Machine-learning estimates (not simulated directly):

## AgSbO3/SrTiO3 heterojunction on a (001) SrGeO3 substrate
an ML model of a dielectric-dependent hybrid + SOC results
remark: this method failed a lab check
CBO (SrTiO3 relative to AgSbO3): 2.05 eV

## β-Al1.25In0.25Ga0.5O3/β-(InxGa1−x)2O3 (x = 0.25) heterojunction on a (001) β-In0.25Ga1.75O3 substrate
an ML model of a dielectric-dependent hybrid + SOC results
remark: this method failed a lab check
CBO (β-In0.5Ga1.5O3 relative to β-Al1.25In0.25Ga0.5O3): -0.90 eV

## LaAl0.25Sc0.75O3/CaSnO3 on KTa0.75Nb0.25O3(001)
an ML model of a dielectric-dependent hybrid + SOC results
remark: this method failed a lab check
CBO (CaSnO3 relative to LaAl0.25Sc0.75O3): -2.28 eV

## KNbO3/PbHfO3 heterojunction on a (001) LaScO3 substrate
an ML model of a dielectric-dependent hybrid + SOC results
remark: this method failed a lab check
CBO (PbHfO3 relative to KNbO3): 1.12 eV

## β-(AlxGa1−x)2O3 (x = 0.25)/β-Al0.5In0.25Ga1.25O3 heterojunction on a (−201) β-Al0.5In0.5GaO3 substrate
an ML model of a dielectric-dependent hybrid + SOC results
remark: this method failed a lab check
CBO (β-Al0.5In0.25Ga1.25O3 relative to β-Al0.5Ga1.5O3): 0.00 eV

## β-(AlxGa1−x)2O3 (x = 0.125)/β-(ScxGa1−x)2O3 (x = 0.25) heterojunction on a (010) β-In0.25Ga1.75O3 substrate
an ML model of a dielectric-dependent hybrid + SOC results
remark: this method failed a lab check
CBO (β-Sc0.5Ga1.5O3 relative to β-Al0.25Ga1.75O3): 0.29 eV

## β-Al1.25In0.25Ga0.5O3/β-(AlxGa1−x)2O3 (x = 0.625) heterojunction on a (001) β-Ga2O3 substrate
an ML model of a dielectric-dependent hybrid + SOC results
remark: this method failed a lab check
CBO (β-Al1.25Ga0.75O3 relative to β-Al1.25In0.25Ga0.5O3): 0.43 eV

## β-(AlxGa1−x)2O3 (x = 0.75)/β-AlxIn1−xGaO3 (x = 0.75) heterojunction on a (010) β-Ga2O3 substrate
an ML model of a dielectric-dependent hybrid + SOC results
remark: this method failed a lab check
CBO (β-Al0.75In0.25GaO3 relative to β-Al1.5Ga0.5O3): -0.95 eV

## KNbO3/BaxSr1−xHfO3 (x = 0.5) heterojunction on a (001) PbHf0.5Ge0.5O3 substrate
an ML model of a dielectric-dependent hybrid + SOC results
remark: this method failed a lab check
CBO (Ba0.5Sr0.5HfO3 relative to KNbO3): 2.70 eV

## β-Al1.25In0.5Ga0.25O3/β-AlxIn1−xGaO3 (x = 0.75) heterojunction on a (010) β-Ga2O3 substrate
an ML model of a dielectric-dependent hybrid + SOC results
remark: this method failed a lab check
CBO (β-Al0.75In0.25GaO3 relative to β-Al1.25In0.5Ga0.25O3): 0.12 eV

## β-Al0.25Ga1.75O3/β-Al1.25In0.25Ga0.5O3 on β-AlIn0.5Ga0.5O3(010)
an ML model of a dielectric-dependent hybrid + SOC results
remark: this method failed a lab check
CBO (β-Al1.25In0.25Ga0.5O3 relative to β-Al0.25Ga1.75O3): 0.51 eV

## CaHfO3/SrZr0.5Hf0.5O3 on SrSnO3(001)
an ML model of a dielectric-dependent hybrid + SOC results
remark: this method failed a lab check
CBO (SrZr0.5Hf0.5O3 relative to CaHfO3): -0.58 eV

## SrZrO3/Sr0.5Pb0.5Hf0.5Ge0.5O3 on BaZr0.75Ti0.25O3(001)
an ML model of a dielectric-dependent hybrid + SOC results
remark: this method failed a lab check
CBO (Sr0.5Pb0.5Hf0.5Ge0.5O3 relative to SrZrO3): -0.48 eV

## KxAg1−xNbO3 (x = 0.5)/SrSnO3 heterojunction on a (001) SrTiO3 substrate
an ML model of a dielectric-dependent hybrid + SOC results
remark: this method failed a lab check
CBO (SrSnO3 relative to K0.5Ag0.5NbO3): 0.99 eV

## SrZrO3/Sr0.5Pb0.5HfO3 on Sr0.5Pb0.5Ti0.75Ge0.25O3(001)
an ML model of a dielectric-dependent hybrid + SOC results
remark: this method failed a lab check
CBO (Sr0.5Pb0.5HfO3 relative to SrZrO3): -0.64 eV

## PbHfxSn1−xO3 (x = 0.25)/CaHfxTi1−xO3 (x = 0.25) heterojunction on a (001) KNbO3 substrate
an ML model of a dielectric-dependent hybrid + SOC results
remark: this method failed a lab check
CBO (CaHf0.25Ti0.75O3 relative to PbHf0.25Sn0.75O3): -0.01 eV

## PbZrO3/PbZrxTi1−xO3 (x = 0.5) heterojunction on a (001) SrZr0.5Hf0.5O3 substrate
an ML model of a dielectric-dependent hybrid + SOC results
remark: this method failed a lab check
CBO (PbZr0.5Ti0.5O3 relative to PbZrO3): -0.26 eV

## β-(AlxGa1−x)2O3 (x = 0.25)/β-(InxGa1−x)2O3 (x = 0.25) heterojunction on a (−201) β-Al1.25In0.5Ga0.25O3 substrate
an ML model of a dielectric-dependent hybrid + SOC results
remark: this method failed a lab check
CBO (β-In0.5Ga1.5O3 relative to β-Al0.5Ga1.5O3): -0.45 eV

## β-Al0.5In0.25Ga1.25O3/β-Al1.5Ga0.5O3 on β-Ga2O3(−201)
an ML model of a dielectric-dependent hybrid + SOC results
remark: this method failed a lab check
CBO (β-Al1.5Ga0.5O3 relative to β-Al0.5In0.25Ga1.25O3): 0.92 eV

## β-Al0.5In0.25Ga1.25O3/β-AlxIn1−xGaO3 (x = 0.5) heterojunction on a (−201) β-AlGaO3 substrate
an ML model of a dielectric-dependent hybrid + SOC results
remark: this method failed a lab check
CBO (β-Al0.5In0.5GaO3 relative to β-Al0.5In0.25Ga1.25O3): -0.22 eV

## β-(InxGa1−x)2O3 (x = 0.125)/β-(AlxGa1−x)2O3 (x = 0.625) heterojunction on a (001) β-Ga2O3 substrate
an ML model of a dielectric-dependent hybrid + SOC results
remark: this method failed a lab check
CBO (β-Al1.25Ga0.75O3 relative to β-In0.25Ga1.75O3): 1.25 eV

## β-Ga2O3/β-AlIn0.25Ga0.75O3 on β-Al1.5Ga0.5O3(−201)
an ML model of a dielectric-dependent hybrid + SOC results
remark: this method failed a lab check
CBO (β-AlIn0.25Ga0.75O3 relative to β-Ga2O3): 0.61 eV

## BaZrxSn1−xO3 (x = 0.5)/LaScO3 heterojunction on a (001) K0.5Na0.5NbO3 substrate
an ML model of a dielectric-dependent hybrid + SOC results
remark: this method failed a lab check
CBO (LaScO3 relative to BaZr0.5Sn0.5O3): 0.04 eV

## SrHfxTi1−xO3 (x = 0.25)/SrHfO3 heterojunction on a (001) SrSnO3 substrate
an ML model of a dielectric-dependent hybrid + SOC results
remark: this method failed a lab check
CBO (SrHfO3 relative to SrHf0.25Ti0.75O3): 2.17 eV